Machine-learning estimates, not calculations

Compound	Functional	Interfacial work of separation [J m⁻²]
Fm-3m LiCl(100) on Pm-3m K3AuO(100)	ML-r²SCAN+rVV10	0.25
Pb2ZrTiO6(110) [perovskite (100)] on PrBr3(10-11)	ML-r²SCAN+rVV10	0.44